Estimates for ideal, clean interfaces

Calculations on Rh(111) on YVO4(110) (zircon structure) with ML-r2SCAN+rVV10 (remark: this method failed a lab check: a work of adhesion's change between two substrates) yield a work of separation of 1.01 J/m^2.
Calculations on hexagonal MoTe2(0001) with a hexagonal GaN(0001)A overlayer with ML-r2SCAN+rVV10 yield a work of separation of 0.54 J/m^2.
With ML-r2SCAN+rVV10, we obtain for MoP(0001) with a Ba3SnO(110) overlayer a work of separation of 1.6 J/m^2.
With ML-r2SCAN+rVV10, we obtain for R-3m Pt2Te3(0001) on Fm-3m SrF2(111) (remark: this method failed a lab check: work of separation) a work of separation of 0.3 J/m^2.
Calculations on MoSe2(0001) with a Pt2Ge(11-21) overlayer with ML-r2SCAN+rVV10 (remark: this method failed a lab check: work of separation) yield a work of separation of 0.64 J/m^2.
With ML-r2SCAN+rVV10, we obtain for TbNiSb(100) with a ScAl3(100) overlayer (remark: this method failed a lab check: work of separation) a work of separation of 2.22 J/m^2.
Calculations on RbAgO(101) with a Pd16S7(110) overlayer with ML-r2SCAN+rVV10 (remark: this method failed a lab check: work of separation) yield a work of separation of 0.69 J/m^2.
With ML-r2SCAN+rVV10, we obtain for AgMg(110) on SiC(11−20) (4H structure) (remark: this method failed its lab check) a work of separation of 2.02 J/m^2.
With ML-r2SCAN+rVV10, we obtain for rock-salt NbN(100) with a Hf5Al3N(10-10) overlayer a work of separation of 2.45 J/m^2.
Calculations on KF(100) with a Ca2Ga2O5(110) overlayer with ML-r2SCAN+rVV10 yield a work of separation of 0.53 J/m^2.
With ML-r2SCAN+rVV10, we obtain for Immm Nb3B4(001) on P21/m Ta2Se3(10-1) a work of separation of 2.05 J/m^2.
With ML-r2SCAN+rVV10, we obtain for P-3m1 Ge2Sb2Te5(0001) on P63/mmc MoTe2(0001) a work of separation of 0.26 J/m^2.
Calculations on Hf3Ge(100) with a ZrW2(100) overlayer with ML-r2SCAN+rVV10 yield a work of separation of 4.94 J/m^2.
With ML-r2SCAN+rVV10, we obtain for Fm-3m YH2(110) on R-3 MnTiO3(01-12) (remark: this method failed a lab check: work of separation) a work of separation of 1.9 J/m^2.
Calculations on cubic ZnS(110) with a CoSn2(100) overlayer with ML-r2SCAN+rVV10 (remark: this method failed a lab check: work of separation) yield a work of separation of 0.51 J/m^2.
With ML-r2SCAN+rVV10, we obtain for RbTmS2(10-14) with a FePt(100) overlayer (remark: this method failed a lab check: work of separation) a work of separation of 1.62 J/m^2.